Estimated by a model fitted to DFT

ML-predicted HSE06 gives Be on Hf's site next to interstitial Fe in monoclinic HfO2 [P21/c] a binding energy (positive if they attract) (Be_Hf(-2) + Fe_i(0) → Be_Hf–Fe_i(-2)) of 1.12 eV.

surrogate HSE06 gives Ga on Al's site next to La on Al's site in wurtzite AlN [P63mc] a binding energy (positive if they attract) (Fermi level at the conduction band's bottom) of 0.02 eV.

surrogate HSE06 gives C on Si's site next to Ni on Si's site in 3C-SiC [F-43m] a binding energy (positive if they attract) (Fermi level at the conduction band's bottom) of 0.06 eV.

estimated HSE06 gives a Mg substitutional on Al paired with a Fe substitutional on Al in sapphire (Al2O3) a binding energy (positive if they attract) (Fe_Al(-1) + Mg_Al(-1) → Fe_Al–Mg_Al(-2)) of -0.41 eV.

ML-estimated HSE06 predicts that a P substitutional on Zn paired with a N substitutional on O in ZnO has a binding energy (positive if they attract) (between neutral defects) of 2.59 eV.

estimated HSE06 gives a B substitutional on Si paired with an Al substitutional on Ge in zinc-blende SiGe (an ordered alloy) a binding energy (positive if they attract) (between neutral defects) of -0.1 eV.

ML-HSE06 gives a substitutional Be atom paired with a substitutional Ag atom in Si a binding energy (positive if they attract) (Ag_Si(0) + Be_Si(-2) → Ag_Si–Be_Si(-2)) of 0.73 eV.

ML-HSE06 gives an In substitutional on Ga paired with a F substitutional on As in GaAs a binding energy (positive if they attract) (F_As(0) + In_Ga(0) → F_As–In_Ga(0)) of 0.62 eV.